Estimates, from a fitted model

# ML-estimated room-temperature thermal conductivity [W/m·K]; ML-estimated polycrystalline Young's modulus [gigapascals]; ML-estimated highest phonon frequency [cm⁻¹]
Tl$_{0.94}$Mo$_{3}$Se$_{2.9}$Al$_{0.1}$ | 1.47, 48, 360
Na$_{2}$H$_{11}$AsO$_{8}$ | 1.31, 31, 2800
Mg$_{0.012}$Mn$_{0.588}$Sn$_{2}$As$_{2}$ | 5.4, 65, 230
Ho$_{2.76}$Nd$_{0.24}$TaO$_{7}$ | 1.15, 210, 860
Ba$_{0.9}$Sn$_{0.1}$S | 1.16, 64, 240
Hf$_{6}$Te$_{2}$Pt | 7.7, 160, 200
CdAlCrS$_{4}$ [Imma, orthorhombic] | 1.70, 90, 440
Pb$_{0.92}$Sn$_{0.08}$S | 1.27, 71, 99
GeS$_{3}$ [P2$_{1}$/m, monoclinic] | 3.48, 27, 490
K5Sm4Si4O16F | 1.43, 110, 950
KTe$_{2}$Al | 1.21, 30, 330
Li$_{3}$Bi$_{2}$I$_{6}$Cl$_{3}$ | 0.365, 22, 300
SnBaTe2 | 0.72, 43, 130
Ba$_{0.4}$La$_{0.001}$F$_{2.6}$ | 1.10, 22, 750
Yb1.4Sc0.6Si2O7 | 3.93, 200, 1100
Ti0.8Ge0.2O2 | 4.06, 230, 850
PrCoSCl$_{2}$ [Cmcm, orthorhombic] | 1.29, 61, 350
TiSe5 | 1.58, 35, 340
AgKTe | 1.03, 36, 140
PBr$_{6.3}$Cl$_{0.7}$ | 0.76, 11, 530
VAg$_{3}$S$_{4}$ | 0.82, 27, 450
Ti3SiW2O12 | 3.24, 230, 930
Sr2SeP2 | 1.89, 74, 370
Li$_{3}$VS$_{3}$O | 2.37, 34, 750